Output of a DFT surrogate

## hexagonal V₃Lu₂B₉ (P6̄2c), (101̄0)-oriented surface
ML-r²SCAN results
surface energy per unit area: 2.8 J/m^2

## H8Si9C4O15F6 (P1), (1-31) surface
ML-r²SCAN results
surface energy per unit area: 0.3 J/m^2

## hexagonal Pt₂Cu₂CaC₂S₂ (P6₃mc), (112̄0)-oriented surface
ML-r²SCAN results
surface energy per unit area: 0.8 J/m^2

## TiO2 (Pbcn), (021) surface
ML-r²SCAN results
surface energy per unit area: 1.1 J/m^2

## tetragonal AuCoBe₃Li₄ (I4cm), (310)-oriented surface
ML-r²SCAN+rVV10 results
surface energy per unit area: 1.0 J/m^2

## orthorhombic Cd₂RhSr (Cmcm), (010)-oriented surface
ML-r²SCAN results
surface energy per unit area: 0.7 J/m^2

## orthorhombic palladium monotelluride (PdTe) (Imm2), (101)-oriented surface
ML-r²SCAN results
surface energy per unit area: 0.4 J/m^2

## monoclinic W₂La₅O₁₂ (C2/m), (110)-oriented surface
ML-r²SCAN+U results
surface energy per unit area: 1.0 J/m^2

## tetragonal Ag₂NaSe₂ (P4̄2₁m), (102)-oriented surface
ML-r²SCAN results
surface energy per unit area: 0.3 J/m^2

## rhombohedral Pd₁₂Mn₃Si (R3̄m), (112̄0)-oriented surface
ML-r²SCAN results
surface energy per unit area: 1.6 J/m^2

## Ti27AlPt9N5O12 (C2/m), (001) surface
ML-r²SCAN results
surface energy per unit area: 1.3 J/m^2

## KInS2 (P212121), (011) surface
ML-r²SCAN+rVV10 results
surface energy per unit area: 0.5 J/m^2